# ML estimates for known or invented materials

1. VS₂/1L α-In₂Se₃ (octahedral In down) junction: ML-r2SCAN+rVV10 with HSE06 band edges (remark: this method failed a lab check) n-type barrier height 0.24 eV